Rough figures, taken from calculations and perturbed at random.

Estimated binding energy (positive if they attract) (between neutral defects) for F on O's site next to a vacancy of O in rutile SnO2 (P42/mnm) (approximate HSE06): about 0.1 eV.
The approximate r2SCAN value of the segregation energy (from the interior of GaAs) for Sb in place of As or P at the interface of In0.5Ga0.5P on GaAs(001) (0.78×10¹⁴ per cm²) is 0.0 eV.
Modelling Al_Ge or Al_Si at the Ge/Si(111) interface (sheet concentration of 1.95×10¹⁴ atoms/cm²) with approximate HSE06, one finds that the partition energy (inside Ge less inside Si) is -0.58 eV.
Based on approximate r2SCAN, the segregation energy (from the interior of GaAs) for beryllium sitting on aluminum or gallium sites where the AlAs layer meets the underlying GaAs(001) (sheet concentration of 0.78×10¹⁴ atoms/cm²) is estimated at 0.08 eV.
